Compound & Space group & Case & Method & Result \\
\hline
MgAu2F8 & P21/c & (011) surface, from the bulk band edges & ML-HSE06 & ionization potential 10.90 eV \\
monoclinic CuSbSeIF & #8 & - & ML-r2SCAN and r2SCAN+rVV10 & electronic permittivity 8.9 \\
cubic Eu₂Hf₄Si₇Pt₄W & #217 & - & ML-r2SCAN & formation energy -0.90 eV/atom \\
tetragonal Zr₂WPt intermetallic & #123 & - & ML-r2SCAN & plasma frequency 4.88 eV \\